Neural-network predictions for materials that may not exist (not calculations)

When the tantalum carbide/AlGaN2(10-10) metal-semiconductor junction is calculated with ML-r²SCAN, the interface energy is 1.51 J/m².